Estimates for ideal, clean interfaces

- Ce(001) in contact with β-silicon nitride-type Si₃N₄(0001): ML-estimated r2SCAN+rVV10 (remark: this method failed its lab check) work of separation W_sep 2.8 J/m^2
- hexagonal BN(0001)/hexagonal BaAgSb(0001) stack: ML-estimated r2SCAN+rVV10 work of separation W_sep 0.3 J/m^2
- cubic YbHg(110)/tetragonal Ca₄Bi₂O(001) stack: ML-estimated r2SCAN+rVV10 (remark: this method failed a lab check: work of separation) work of separation W_sep 0.9 J/m^2
- Fm-3m ThN(100) on Pm-3m TlBr(110): ML-estimated r2SCAN+rVV10 (remark: this method failed a lab check: work of separation) work of separation W_sep 1 J/m^2
- Fd-3m TiW(110) [bcc (110)] on P-6m2 WC(10-10): ML-estimated r2SCAN+rVV10 work of separation W_sep 6.1 J/m^2
- hexagonal Tm(101̄0)/cubic AlAs(110) stack: ML-estimated r2SCAN+rVV10 (remark: this method failed a lab check: work of separation) work of separation W_sep 2.2 J/m^2
- cubic Yb(100)/cubic SrTiO₃(100) stack: ML-estimated r2SCAN+rVV10 (remark: this method failed a lab check: work of separation) work of separation W_sep 2.7 J/m^2
- Pt(001) in contact with ZnTiO₃(101̄4): ML-estimated r2SCAN+rVV10 (remark: this method failed a lab check: a work of adhesion's change between two substrates) work of separation W_sep 1.3 J/m^2
- cubic LuPd(100)/trigonal Ag₂F(011̄1) stack: ML-estimated r2SCAN+rVV10 work of separation W_sep 3.7 J/m^2
- rhombohedral Sr₂NI(101̄4)/cubic CsBr(110) stack: ML-estimated r2SCAN+rVV10 work of separation W_sep 0.3 J/m^2
- cubic ScPd₃(110)/cubic Co₂MnAl(110) stack: ML-estimated r2SCAN+rVV10 work of separation W_sep 3.9 J/m^2
- Ir(111) on GeO2(101) (rutile structure): ML-estimated r2SCAN+rVV10 (remark: this method failed a lab check: a work of adhesion's change between two substrates) work of separation W_sep 1.5 J/m^2
- triclinic HfZrO₄(110) [baddeleyite (110)]/tetragonal BaHI(001) stack: ML-estimated r2SCAN+rVV10 work of separation W_sep 0.3 J/m^2
- hexagonal Mg(0001)/hexagonal Ta₂AlC(0001) stack: ML-estimated r2SCAN+rVV10 work of separation W_sep 3.6 J/m^2
- cubic Al(111)/tetragonal Ca₂ZnN₂(110) stack: ML-estimated r2SCAN+rVV10 (remark: this method failed a lab check: work of separation) work of separation W_sep 1.5 J/m^2
- tetragonal Pd₄Se(001)/cubic Sc₄C₃(110) stack: ML-estimated r2SCAN+rVV10 (remark: this method failed a lab check: work of separation) work of separation W_sep 3.7 J/m^2
- P63/mmc PdTe(10-11) on P63/mmc PtSb(10-10): ML-estimated r2SCAN+rVV10 work of separation W_sep 1 J/m^2
- I4/mmm Th2N2Te(101) on Pnma PbBr2(001): ML-estimated r2SCAN+rVV10 work of separation W_sep 0.6 J/m^2
- tetragonal PdS(110)/cubic CdF₂(110) stack: ML-estimated r2SCAN+rVV10 work of separation W_sep 0.4 J/m^2
- tetragonal CuAu(110)/cubic Rh(110) stack: ML-estimated r2SCAN+rVV10 work of separation W_sep 3.7 J/m^2
- cubic Ag(110)/hexagonal Hf(101̄1) stack: ML-estimated r2SCAN+rVV10 work of separation W_sep 3 J/m^2
- tetragonal NbPd₃(001)/tetragonal Ba₂CaWO₆(110) stack: ML-estimated r2SCAN+rVV10 (remark: this method failed a lab check: work of separation) work of separation W_sep 1.9 J/m^2
- Fm-3m Al(111) on P4/mmm Ca3BN3(110): ML-estimated r2SCAN+rVV10 (remark: this method failed a lab check: work of separation) work of separation W_sep 1.2 J/m^2
- Na(110) on AlF3(01−12) (rhombohedral trifluoride structure): ML-estimated r2SCAN+rVV10 (remark: this method failed a lab check: a work of adhesion's change between two substrates) work of separation W_sep 0.7 J/m^2